Read every value below as a machine-learned estimate of what the stated method would give, not as a calculation or measurement. Some random noise has been added.

For Er3Si5 on Ge(100) with aluminum on a host lattice site at the interface (remark: an idealized interface), the surrogate r²SCAN interfacial dopant segregation energy is -1.00 eV.
Checked the surrogate HSE06 pair binding energy for neutral pair from neutral constituents (energy cost of separating the pair) for Li on Zn's site next to interstitial Al in zinc-blende ZnS (F-43m) and got about 4.46 eV.
Going by surrogate HSE06, the binding energy (isolated defects minus complex) for neutral pair from neutral constituents for a Sc–Ag defect pair (Sc<sub>i</sub>–Ag<sub>Ti</sub>) in rutile TiO<sub>2</sub> (P4<sub>2</sub>/mnm) should be 4.8 eV.
If surrogate r²SCAN is used for the CuPd(110)/rock salt-structured VN(001) interface after the addition of a sheet density of 2.7e14 titanium atoms per cm² (remark: not checked against measurements), the resulting work of separation (relaxed separated slabs minus the joined interface, per unit area, with the impurity on its preferred side) is 1.3 J m-2.
For substitutional beryllium at the junction of Sb and Ge(110) (remark: an idealized interface), surrogate r²SCAN gives the segregation energy as about -0.7 eV.
In the case of an interstitial Mo atom next to an interstitial Ti atom in ceria (CeO2), the E_bind (neutral defects, positive if bound) from surrogate HSE06 is about 0.4 eV.
When the In(101)/FeB-structured TiSi(210) interface after the addition of 0.93 ML of hydrogen (remark: not checked against measurements) is treated with surrogate r²SCAN, the relaxed work of separation is about 0.5 J m-2.
The interfacial work of separation that surrogate r²SCAN assigns to an interface holding chlorine at 0.27 monolayer coverage between Ni(111) and zircon-structured HfSiO4(100) (remark: not checked against measurements) is 0.1 J m-2.
For the interface segregation energy (lowest-energy interface site minus semiconductor bulk site) of substitutional germanium on the Si site at the interface of TaRu on Si(111) (remark: an idealized interface), surrogate r²SCAN yields -0.1 eV.
Next is a vacancy of Si next to Ti on Si's site in beta-Si3N4 (P63/m), where surrogate HSE06 puts the binding energy (positive if they attract) (between neutral defects) at 1.1 eV.
